{"compound": "Hf5Ga3 in contact with O-terminated diamond(001)", "method": "ML-r2SCAN meta-GGA", "γ_int [J/m2]": -5.38}
{"compound": "amorphous Zr53Cu32Ta8Pb7 oxide", "method": "ML-r2SCAN with HSE06's shift", "remark": "a learned potential made the glass; this method failed a lab check", "predicted E_Tauc [eV]": 4.07}
{"compound": "Nb8Cr3Pd4Rh23Au12", "space_group": "Pm", "method": "ML-r2SCAN meta-GGA", "resistivity ρ at 300 K [μΩ cm]": 49}
{"compound": "junction between β-Al1.25In0.5Ga0.25O3 and β-Al0.25In0.25Ga1.5O3 grown on β-Al1.25In0.25Ga0.5O3(001)", "method": "an ML model of a dielectric-dependent hybrid + spin-orbit coupling", "remark": "this method failed a lab check", "conduction band lineup (β-Al0.25In0.25Ga1.5O3 measured from β-Al1.25In0.5Ga0.25O3) [eV]": -0.40}